These calculated values have been blurred a little, so none is exact.

For the conduction band offset ΔE$_c$ (positive if lower in the first layer) for InAs0.5625Sb0.4375/AlSb on InAs0.5625Sb0.4375(001) (remark: a layer has next to no gap), the approximate HSE06+SOC value is about 1.1 eV.
With approximate HSE06+SOC, the conduction band offset ΔE$_c$ (positive if lower in the first layer) for the In$_{0.1875}$Al$_{0.5625}$Ga$_{0.25}$N/GaN interface, strained to GaN (0001) is about -0.1 eV.
With approximate HSE06+SOC, the conduction band offset ΔE$_c$ (positive if lower in the first layer) for GaN/In0.125Al0.875N on GaN(10−10) is about 0.6 eV.
For a system consisting of the Zn$_{0.625}$Cd$_{0.375}$Te/Cd$_{0.375}$Mg$_{0.625}$Se$_{0.5}$Te$_{0.5}$ interface, strained to Zn$_{0.5625}$Mg$_{0.4375}$Te (001), the approximate HSE06+SOC conduction band offset ΔE$_c$ (positive if lower in the first layer) is about -0.1 eV.
[approximate HSE06+SOC] The conduction band offset ΔE$_c$ (positive if lower in the first layer) for the In$_{0.5625}$Ga$_{0.4375}$As/In$_{0.5625}$Al$_{0.4375}$As interface, strained to In$_{0.5625}$Al$_{0.4375}$As (001) is 0.7 eV.
Approximate HSE06+SOC predicts the conduction band offset ΔE$_c$ (positive if lower in the first layer) for the In$_{0.125}$Al$_{0.875}$As$_{0.375}$P$_{0.625}$/In$_{0.0625}$Al$_{0.4375}$Ga$_{0.5}$As$_{0.5}$P$_{0.5}$ interface, strained to GaAs (001) to be about 0.3 eV.
Question: For the Si$_{0.125}$Ge$_{0.875}$/Si$_{0.5}$Ge$_{0.5}$ interface, strained to Si$_{0.5}$Ge$_{0.5}$ (001), what is the conduction band offset ΔE$_c$ (positive if lower in the first layer) in approximate HSE06+SOC? Answer: about -0.16 eV.
Approximate HSE06+SOC | the Si$_{0.78125}$Ge$_{0.15625}$Sn$_{0.0625}$/Ge interface, strained to Si$_{0.5}$Ge$_{0.5}$ (001) | conduction band offset ΔE$_c$ (positive if lower in the first layer) | about 0.32 eV
The conduction band offset ΔE$_c$ (positive if lower in the first layer) for the InAs/Al$_{0.25}$Ga$_{0.75}$Sb interface, strained to InAs (001), according to approximate HSE06+SOC, is 1.23 eV.
Approximate dielectric-dependent hybrid+SOC | the LaScO$_3$/BaTiO$_3$ interface, strained to LaScO$_3$ (001) (remark: this method failed a lab check: barrier for electrons) | conduction band offset ΔE$_c$ (positive if lower in the first layer) | -2.79 eV
Approximate HSE06+SOC puts the conduction band offset ΔE$_c$ (positive if lower in the first layer) for the In$_{0.1875}$Al$_{0.8125}$Sb/In$_{0.3125}$Ga$_{0.6875}$Sb interface, strained to In$_{0.3125}$Ga$_{0.6875}$Sb (001) at -0.53 eV.
Note on the CaZrO$_3$/PbHf$_{0.75}$Ge$_{0.25}$O$_3$ interface, strained to BiScO$_3$ (001) (remark: this method failed a lab check: barrier for electrons): conduction band offset ΔE$_c$ (positive if lower in the first layer) with approximate dielectric-dependent hybrid+SOC is -1.77 eV.
Q: What is the approximate HSE06+SOC conduction band offset ΔE$_c$ (positive if lower in the first layer) for In0.125Al0.875N/In0.25Al0.75N on GaN(0001)? A: about -0.34 eV.
The approximate HSE06+SOC value of the conduction band offset ΔE$_c$ (positive if lower in the first layer) for the GaAs/AlAs$_{0.75}$Sb$_{0.25}$ interface, strained to GaAs (001) is about -0.15 eV.
The approximate HSE06+SOC functional places the conduction band offset ΔE$_c$ (positive if lower in the first layer) for the AlSb/Al$_{0.5}$Ga$_{0.5}$Sb interface, strained to Al$_{0.5}$Ga$_{0.5}$Sb (001) at about -0.1 eV.
